Estimates for ideal, clean interfaces

CoGe (001) (C2/m) on LaSF (001) (P4/nmm) by surrogate r2SCAN+rVV10 (remark: this method failed a lab check: work of separation) => ideal work of separation 1.58 J/m^2
Fd-3m PrPt2(100) on I4/mmm SnF4(001) by surrogate r2SCAN+rVV10 (remark: this method failed a lab check: work of separation) => ideal work of separation 2.64 J/m^2
Ru5Si3 (100) (Pbam) on YPt3 (100) (Pm-3m) by surrogate r2SCAN+rVV10 => ideal work of separation 4.34 J/m^2
P213 PtAl(110) on Fm-3m HfO2(110) by surrogate r2SCAN+rVV10 (remark: this method failed a lab check: work of separation) => ideal work of separation 2.46 J/m^2
CoSn2 (101) (I4/mcm) on Sr (10-11) (P6_3/mmc) by surrogate r2SCAN+rVV10 => ideal work of separation 1.63 J/m^2
Ta4AlC3 (0001) (P6_3/mmc) on LuIr2 (100) (Fd-3m) by surrogate r2SCAN+rVV10 => ideal work of separation 4.9 J/m^2
P63/mmc AuSn(10-10) on Pm-3m SrHg(100) by surrogate r2SCAN+rVV10 => ideal work of separation 1.8 J/m^2
Y2C3 (100) (I-43d) on PtSn (10-10) (P6_3/mmc) by surrogate r2SCAN+rVV10 => ideal work of separation 1.82 J/m^2
I4/mmm RbAgO(110) on R-3m KSmS2(0001) by surrogate r2SCAN+rVV10 => ideal work of separation 0.36 J/m^2
MgF2 (101) (P4_2/mnm) on InPS4 (100) (I-4) by surrogate r2SCAN+rVV10 => ideal work of separation 0.22 J/m^2
MnPd (001) (P4/mmm) on RbO (001) (Immm) by surrogate r2SCAN+rVV10 (remark: this method failed a lab check: work of separation) => ideal work of separation 0.45 J/m^2
Mo2B (001) (I4/mcm) on BaZnOS (010) (Cmcm) by surrogate r2SCAN+rVV10 (remark: this method failed a lab check: work of separation) => ideal work of separation 1.49 J/m^2
Au (111) (Fm-3m) on Si3Ge (112) (P-4m2) [diamond structure (110)] by surrogate r2SCAN+rVV10 (remark: this method failed a lab check: work of separation) => ideal work of separation 2.34 J/m^2
HfW2 (111) (Fd-3m) on Co2AlSi2 (0001) (P-3m1) by surrogate r2SCAN+rVV10 => ideal work of separation 4.45 J/m^2
Fe3O4 (110) (Fd-3m) on KNbO3 (010) (Amm2) by surrogate r2SCAN+rVV10 (remark: this method failed a lab check: work of separation) => ideal work of separation 2.31 J/m^2
LiO (0001) (P6_3/mmc) on Sc2O2S (0001) (P6_3/mmc) by surrogate r2SCAN+rVV10 => ideal work of separation 0.79 J/m^2
Ag (100) (Fm-3m) on Pt3Si (110) (C2/m) by surrogate r2SCAN+rVV10 => ideal work of separation 2.7 J/m^2
NbTe4 (111) (P4/mcc) on TaNi3 (010) (Pmmn) by surrogate r2SCAN+rVV10 => ideal work of separation 3.14 J/m^2
Tl(0001) on SrO(110) (rock salt structure) by surrogate r2SCAN+rVV10 (remark: this method failed a lab check: a work of adhesion's change between two substrates) => ideal work of separation 0.87 J/m^2
GaSb (100) (F-43m) on ThCl4 (001) (I4_1/amd) by surrogate r2SCAN+rVV10 => ideal work of separation 0.43 J/m^2
Os (0001) (P6_3/mmc) on InSb (100) (F-43m) by surrogate r2SCAN+rVV10 (remark: this method failed a lab check: work of separation) => ideal work of separation 2.35 J/m^2
Fe4N (100) (Pm-3m) on ScAuSn (110) (F-43m) by surrogate r2SCAN+rVV10 (remark: this method failed a lab check: work of separation) => ideal work of separation 2.96 J/m^2
TaSi2 (0001) (P6_422) on Mo5Si3 (110) (I4/mcm) by surrogate r2SCAN+rVV10 => ideal work of separation 4.48 J/m^2
F-43m GaAs(111)A on Cmcm AgCuS(001) by surrogate r2SCAN+rVV10 => ideal work of separation 1.72 J/m^2
Au (001) coating on Ti-terminated aluminium diboride-structured TiB2 (0001) by surrogate r2SCAN+rVV10 (remark: this method has passed no lab check, and failed one on pairs that react) => ideal work of separation 4.43 J/m^2
Os (10-11) (P6_3/mmc) on Na3P (0001) (P6_3/mmc) by surrogate r2SCAN+rVV10 (remark: this method failed a lab check: work of separation) => ideal work of separation 1.87 J/m^2
ThS2 (011) (Pnma) on Ge (110) (Fd-3m) by surrogate r2SCAN+rVV10 => ideal work of separation 1.1 J/m^2
TiSi (001) (Pnma) on Cr3C (001) (Pnma) by surrogate r2SCAN+rVV10 => ideal work of separation 4.51 J/m^2
Ca4Bi2O (001) (I4/mmm) on MgO (100) (Fm-3m) by surrogate r2SCAN+rVV10 => ideal work of separation 0.47 J/m^2
Ni3Sn4 (001) (C2/m) on YAg (110) (Pm-3m) by surrogate r2SCAN+rVV10 => ideal work of separation 2.37 J/m^2
Pm-3m ScAl3(110) on Pmc21 AlInN2(100) [wurtzite (11-20)] by surrogate r2SCAN+rVV10 (remark: this method failed a lab check: work of separation) => ideal work of separation 2.43 J/m^2
NbSe2 (0001) (P6_3/mmc) on TaN (11-20) (P-62m) by surrogate r2SCAN+rVV10 => ideal work of separation 0.43 J/m^2